Estimates, from a fitted model

# ML-estimated formation enthalpy [eV/atom]; ML-estimated highest optical phonon frequency [cm⁻¹]; ML-estimated incompressibility [GPa]; ML-estimated hardness [GPa]; ML-estimated average atomic volume [Å³ per atom]
NbCu2HO5, -1.65 2161 78 5.8 11.3
RbGeNO, -1.20 954 69 5.1 16.6
CoO0.05S1.28 (space group Fd-3m), -0.55 408 108 5.8 14.9
CuPd3O4, -0.67 640 164 5.6 11.7
Co4C3, 0.14 795 245 11.7 8.7
TaH4ClO4, -1.64 3506 28.4 1.55 11.7
Mg2.1Cr0.9O4, -2.69 740 143 11.0 10.3
YC, -0.56 757 113 8.4 17.0
SmIO, -2.99 464 38.2 2.85 25
BaAlSiO4F, -3.56 1025 100 6.6 12.7
GdY5, -0.08 146 39.5 0.55 33
Ti3Co, -0.23 305 129 5.7 15.2
Mn3ReB6, -0.36 864 246 18.0 8.4
orthorhombic Sc2Se3 (space group Pnma, no. 62), -1.90 282 57 3.32 24
AuS2, -0.02 422 34.5 1.88 21
CrRh3, -0.12 239 232 2.28 13.5
PrSI2Br, -1.34 376 21.2 1.20 34
Nb9.16Al3.84, -0.23 383 173 9.2 17.2
Eu3CdI8, -1.60 134 19.5 0.73 41
tetragonal SrWSe4 (space group I4_1/a, no. 88), -0.89 315 33.0 1.34 29
orthorhombic PtI2 (space group Pnma, no. 62), -0.16 200 20.4 0.94 33
Pr2AsP, -1.70 243 79 5.3 27
Sb4O5, -1.42 676 29.0 3.40 17.2
PrZn3, -0.39 193 68 3.44 19.7